Output of a DFT surrogate

an ML model of the study of a defect (r2SCAN, against HSE06's band edges) predicts that S substituting for Cd in ordered Mg₀.₅Cd₀.₅SnAs₂ (I-4) (remark: further charges may be stable) has a defect's formation energy in mid-gap, under the growth that favours it of 2.5 eV. an ML model of the study of a defect (r2SCAN, against HSE06's band edges) predicts that Sb substituting for Ge in ordered MgSn₀.₅Ge₀.₅P₂ (I-4) (remark: further charges may be stable) has a defect's formation energy in mid-gap, under the growth that favours it of 1.1 eV. an ML model of the study of a defect (r2SCAN+rVV10, against HSE06's band edges, with one trapped carrier's self-interaction removed) gives Be substituting for Al in AlIPo (Pnma) (remark: further charges may be stable) a defect's formation energy in mid-gap, under the growth that favours it of 0.5 eV. an ML model of the study of a defect (r2SCAN, against HSE06's band edges, with one trapped carrier's self-interaction removed) gives the H interstitial in CCuNa₃O₇P (P2₁/m) (remark: further charges may be stable) a defect's formation energy in mid-gap, under the growth that favours it of 1.0 eV. an ML model of the study of a defect (r2SCAN, against HSE06's band edges) predicts that Zn substituting for Cu in As₄Ca₂Cu₆Li₄S₁₃ (I-42m) (remark: further charges may be stable) has a defect's formation energy in mid-gap, under the growth that favours it of 1.0 eV. ML-r2SCAN+rVV10 with HSE06 band edges gives antisite Hg on the Ho sublattice in CsHgHoTe₃ (Cmcm) (at the chemical potential limit most favorable to the defect) (remark: further charges may be stable) a formation energy with Fermi level in mid gap of 0.2 eV. ML-r2SCAN with HSE06 band edges gives Al substituting for Zn in Ag₂Se₄SiZn (Pmn2₁) (at the chemical potential limit most favorable to the defect) (remark: further charges may be stable) a formation energy with Fermi level in mid gap of 0.6 eV. an ML model of the study of a defect (r2SCAN, against HSE06's band edges, with one trapped carrier's self-interaction removed) gives P on S's site in Zn2CdS3 (Cmc21) (remark: further charges may be stable) a defect's formation energy in mid-gap, under the growth that favours it of 0.9 eV. an ML model of the study of a defect (r2SCAN+rVV10, against HSE06's band edges) gives Li substituting for Zn in ordered Hg₀.₅Zn₀.₅S (P3m1) (remark: further charges may be stable) a defect's formation energy in mid-gap, under the growth that favours it of 0.0 eV. ML-r2SCAN with HSE06 band edges predicts that Ga substituting for In in Ba₂InO₆Sb (Fm-3m) (at the chemical potential limit most favorable to the defect) (remark: further charges may be stable) has a formation energy with Fermi level in mid gap of 0.3 eV. ML-r2SCAN with HSE06 band edges predicts that Zr substituting for La in CuLaSTe (P2₁/c) (at the chemical potential limit most favorable to the defect) (remark: further charges may be stable) has a formation energy with Fermi level in mid gap of 1.2 eV. ML-r2SCAN with HSE06 band edges gives Pt substituting for Sc in BaO₁₀Sc₂Ti₃ (P2₁/m) (at the chemical potential limit most favorable to the defect) (remark: further charges may be stable) a formation energy with Fermi level in mid gap of 1.0 eV.